Machine-learning estimates, not calculations

At the ML-HSE06 level, the Se-on-O substitution and the As-on-Hf substitution side by side in monoclinic HfO2 (P21/c) (remark: shallow levels aren't counted) shows a +5/+3 level relative to the VBM of 0.99 eV.